Properties predicted by machine learning for materials that may not exist

We ran ML-r²SCAN with HSE06 band edges on calcium at the rubidium position in Rb6OCl4 [R-3c, rhombohedral] (remark: further charges may be stable) and found that its charge-state transition level (0/1-) referenced to the VBM is 3.3 eV.
When manganese at the tin position in Cu2ZnSnSeS3 [P1, triclinic] is calculated with ML-r²SCAN with HSE06 band edges (remark: further charges may be stable), the charge-state transition level (0/1-) referenced to the VBM is 0.6 eV.
When As on Se's site in Sr4Se3S [Pmn21] is calculated with ML-r²SCAN+rVV10 with HSE06 band edges (remark: further charges may be stable), the charge-state transition level (0/1-) referenced to the VBM is 1.4 eV.
When cobalt at the zirconium position in CaZr(NbO4)2 [P-1, triclinic] is calculated with ML-HSE06 hybrid DFT (remark: further charges may be stable), the charge-state transition level (0/1-) referenced to the VBM is 0.9 eV.